Estimated by a model fitted to DFT

Formula; Theory; Remark; Interfacial work of separation [J m⁻²]
PtGe₂(101) covered by ZrRu(100); estimated r2SCAN+rVV10; -; 3.84
AlNbO₄(110) covered by Ag(111); estimated r2SCAN+rVV10; this method failed a lab check: work of separation; 0.68
Li(110) on top of rock salt-structured TiC(001); estimated r2SCAN+rVV10; this method has passed no lab check, and failed one on pairs that react; 1.78
I4/mmm TiH2(101) on P3121 Se(10-10); estimated r2SCAN+rVV10; this method failed a lab check: work of separation; 1.3
K₂PtCl₆(100) covered by AgI(100); estimated r2SCAN+rVV10; -; 0.29
InS(010) covered by Mo(111); estimated r2SCAN+rVV10; this method failed a lab check: work of separation; 2.96
trigonal La₂O₃(0001) covered by HfMo₂(111); estimated r2SCAN+rVV10; this method failed a lab check: work of separation; 1.88
BaTe₃(001) covered by MgAl₂O₄(100); estimated r2SCAN+rVV10; -; 1.12
CaAgAs(101̄0) covered by Ni₂Si(101); estimated r2SCAN+rVV10; this method failed a lab check: work of separation; 2.43
RbBr(100) covered by TiAl₃(101); estimated r2SCAN+rVV10; this method failed a lab check: work of separation; 0.36
Ba₃W₂O₉(112̄0) covered by hexagonal C(0001); estimated r2SCAN+rVV10; this method failed a lab check: work of separation; 0.37
Al(001) on top of GeO₂(110) (rutile type); estimated r2SCAN+rVV10; this method failed a lab check: a work of adhesion's change between two substrates; 1.44